Estimates for ideal, clean interfaces

Formula, Functional, Remark, Ideal work of separation [J/m^2]
FePt(100) deposited on NaMgF3(001), ML-r2SCAN+rVV10, this method failed a lab check: work of separation, 0.74
ZrRh3(110) deposited on PtIn2(111), ML-r2SCAN+rVV10, -, 3.25
P63/mmc Ru(10-10) on R-3c Fe2O3(01-12), ML-r2SCAN+rVV10, this method failed a lab check: work of separation, 2.05
Na2Te(110) deposited on InGaP2(100) [zincblende (110)], ML-r2SCAN+rVV10, -, 0.54
Nb3S4(11-20) deposited on CdCN2(01-12), ML-r2SCAN+rVV10, this method failed a lab check: work of separation, 0.71
Ga(010)–KMgF3(110) (cubic perovskite type) interface, ML-r2SCAN+rVV10, this method failed a lab check: a work of adhesion's change between two substrates, 0.34
LaSn3(100) deposited on CeO2(111), ML-r2SCAN+rVV10, this method failed a lab check: work of separation, 1.6
Pm-3m LuMg(100) on R-3c LaAlO3(10-14), ML-r2SCAN+rVV10, this method failed a lab check: work of separation, 2.08